However they are worded, all statements below give machine-learned estimates of the named method's results, not calculations or measurements. Some random noise has been added.

When Ge at a site normally held by Sc paired with the Pd_i defect at nearest-neighbour distance in bixbyite Sc2O3 is treated with ML-estimated HSE06, the defect binding energy (pair and separate parts all uncharged, positive means bound) is 1.9 eV.
The ML-estimated HSE06 data give the binding energy (energy released when two neutral defects form a neutral pair) for an extra Cu atom between lattice sites and Ag on the Ti sublattice on neighbouring sites in TiO2 (P42/mnm) as 3.4 eV.
The short answer is that the ML-estimated r2SCAN best-site segregation energy for the C_i defect at the buried interface of Ni2Si-covered Ge(110) (remark: an idealized interface) is -3.1 eV.
Evaluating the best-site segregation energy for C on a host lattice site at the Bi/Ge(001) interface (remark: an idealized interface) with ML-estimated r2SCAN gives -0.11 eV.
